Formula, Symmetry, System, Functional, Remark, Result
SrLa2Bi9, P4/mmm, -, ML-HSE06, -, estimated electronic band gap 0.00 eV
"AgTa₀.₂₅Nb₀.₇₅O₃/PbHfO₃, (001) orientation, at the in-plane lattice constant of YInO₃", -, -, an ML model of a dielectric-dependent hybrid+SOC, this method failed a lab check, VBO (first layer − the second layer) -0.08 eV
Sn3GeO8, Immm, interstitial Na, "an ML model of the study of a defect (r2SCAN, against HSE06's band edges, with one trapped carrier's self-interaction removed)", further charges may be stable, E_f(defect) at EF = (EV + EC)/2 for the most favorable chemical potentials 1.15 eV
"KTa₀.₅Nb₀.₅O₃/SrZr₀.₅Hf₀.₅O₃, (001) orientation, at the in-plane lattice constant of LaInO₃", -, -, an ML model of a dielectric-dependent hybrid+SOC, this method failed a lab check, CBO (second layer − the first layer) 2.53 eV
Cd₂AgCs₃Br₈, P3̄m1, -, ML-r2SCAN+rVV10, -, effective hole mass 2.56 m₀
"InP/MgS₀.₅Se₀.₃₇₅Te₀.₁₂₅, (001) orientation, at the in-plane lattice constant of InP", -, -, ML-HSE06+SOC, this method failed a lab check, VBO (first layer − the second layer) 0.95 eV
Cu₂ZnPd₃, P4/mmm, -, ML-r2SCAN, -, compression modulus 169 GPa
amorphous Ge68W19Sn13 oxide, -, -, ML-r2SCAN+rVV10, a learned potential made the glass, ρ 4.44 g/cm3